Estimates, from a fitted model

ML-estimated atomic volume [Å³]:
AgBiSeCl2 | 25.1
Be<sub>13</sub>Er | 9.48
CuBr<sub>2</sub>H<sub>12</sub>N<sub>2</sub>O<sub>8</sub>F<sub>2</sub> | 10.75
HoSn2Ni10 | 13.18
Ba<sub>4</sub>TiIn<sub>2</sub> | 39.2
K<sub>2</sub>Mg<sub>0.3</sub>Ni<sub>0.7</sub>InF<sub>7</sub> | 14.66
TlCuHg2O4 | 16.10
Ba<sub>2</sub>O<sub>3</sub> | 18.45
VRuSe<sub>2</sub>O<sub>7</sub> | 12.90
K<sub>2</sub>SmSTaO<sub>8</sub> (#73) | 15.15
Al<sub>5</sub>F<sub>6</sub> | 12.82
Ba<sub>2</sub>SrMoN<sub>4</sub> | 19.40
Ba5Tb2O10 (Cc) | 17.81
Rb<sub>3</sub>Re<sub>6</sub>SBr<sub>17</sub> | 31.0
CrO12I(N2Cl)2 | 15.29
TbSc<sub>3</sub>B<sub>4</sub>O<sub>12</sub> (#155) | 10.68